Approximate values: calculated results with some random noise added.

The short answer is that the approximate DFT (r2SCAN) segregation free energy at grain boundaries (ΔF$_{seg}$) for K in W at 700 K is -2.66 eV.
[approximate DFT (r2SCAN)] The segregation free energy at grain boundaries (ΔF$_{seg}$) for O solute in Ag at 850 K is -0.6 eV.
Our approximate DFT (r2SCAN) estimate of the segregation free energy at grain boundaries (ΔF$_{seg}$) for Al solute in Ir at 550 K is -0.27 eV.
In this work, the segregation free energy at grain boundaries (ΔF$_{seg}$) for Br in Al at 550 K at the approximate DFT (r2SCAN) level is -1.52 eV.
Modelling Ru solute in Co at 400 K with approximate DFT (r2SCAN), one finds that the segregation free energy at grain boundaries (ΔF$_{seg}$) is about -0.16 eV.
The approximate DFT (r2SCAN) segregation free energy at grain boundaries (ΔF$_{seg}$) for Sc solute in W at 550 K is about -0.88 eV.
Entry for O solute in Ta at 400 K: approximate DFT (r2SCAN) segregation free energy at grain boundaries (ΔF$_{seg}$) = -1.62 eV.
Density functional theory with approximate DFT (r2SCAN) puts the segregation free energy at grain boundaries (ΔF$_{seg}$) for Mn in Mo at 800 K at -0.12 eV.
The predicted segregation free energy at grain boundaries (ΔF$_{seg}$) for Zr solute in Ir at 750 K, using approximate DFT (r2SCAN), is -0.8 eV.
For Cr solute in Ni at 650 K, the segregation free energy at grain boundaries (ΔF$_{seg}$) at the approximate DFT (r2SCAN) level of theory is about -0.19 eV.
Property: segregation free energy at grain boundaries (ΔF$_{seg}$); system: Hg solute in Au at 650 K; approximate DFT (r2SCAN) value: -0.5 eV.
For Ba solute in Ir at 750 K, approximate DFT (r2SCAN) gives the segregation free energy at grain boundaries (ΔF$_{seg}$) as -3.46 eV.
The segregation free energy at grain boundaries (ΔF$_{seg}$) obtained with approximate DFT (r2SCAN) for Ca solute in Pt at 850 K is -0.7 eV.
Within the approximate DFT (r2SCAN) approximation, the segregation free energy at grain boundaries (ΔF$_{seg}$) for Ge solute in Al at 850 K takes the value about -0.24 eV.
The approximate DFT (r2SCAN) segregation free energy at grain boundaries (ΔF$_{seg}$) for Re in Au at 400 K is 0.1 eV.
The entry for Ir solute in Ti at 550 K records the approximate DFT (r2SCAN) segregation free energy at grain boundaries (ΔF$_{seg}$) as about -0.68 eV.
Evaluating the segregation free energy at grain boundaries (ΔF$_{seg}$) for niobium in hexagonal close-packed cobalt at 850 K with approximate DFT (r2SCAN) gives -0.57 eV.
Our approximate DFT (r2SCAN) estimate of the segregation free energy at grain boundaries (ΔF$_{seg}$) for La solute in Al at 400 K is -1.86 eV.
